Estimates for ideal, clean interfaces

Crystal & Functional & Remark & Work of separation per unit area [J/m²] \\
\hline
A15 Cr3Si(110) on top of hexagonal Mg(10-11) & ML-r2SCAN+rVV10 & - & 2.9 \\
TiAl3-type NbGa3(001) on top of orthorhombic Zn2SnO4(001) [spinel (100)] & ML-r2SCAN+rVV10 & this method failed a lab check: work of separation & 1.5 \\
orthorhombic MoGe2(001) on top of cubic Co2MnGa(110) & ML-r2SCAN+rVV10 & - & 3.4 \\
Fm-3m BaS(100) on Fm-3m SrTe(100) & ML-r2SCAN+rVV10 & - & 0.9 \\